Machine-learning estimates, not calculations

## MoO3(100) [Pnma]/Sr2Ta2O7(010) [Cmcm] stack
surrogate r2SCAN+rVV10 results
work of separation: 0.35 J/m²

## Ru(0001) [P63/mmc]/Y2Si2O7(110) [C2/m] stack
surrogate r2SCAN+rVV10 results
remark: this method failed a lab check: work of separation
work of separation: 1.04 J/m²

## BaPd(010) [Cmcm]/Ag2F(10-10) [P-3m1] stack
surrogate r2SCAN+rVV10 results
work of separation: 2.05 J/m²

## Fe(110)/Mo2N(001) (anti-anatase structure) interface
surrogate r2SCAN+rVV10 results
remark: this method has passed no lab check, and failed one on pairs that react
work of separation: 3.96 J/m²

## Pt2Si(100) [I4/mmm]/Rh(110) [Fm-3m] stack
surrogate r2SCAN+rVV10 results
work of separation: 3.64 J/m²

## IrF3(10-14) [R-3c]/LaN(100) [Fm-3m] stack
surrogate r2SCAN+rVV10 results
work of separation: 3.05 J/m²

## I-42d CuGaS2(110) on Fm-3m PbS(110)
surrogate r2SCAN+rVV10 results
work of separation: 0.56 J/m²

## Ti3InN(100) [Pm-3m]/NaI(100) [Fm-3m] stack
surrogate r2SCAN+rVV10 results
remark: this method failed a lab check: work of separation
work of separation: 0.37 J/m²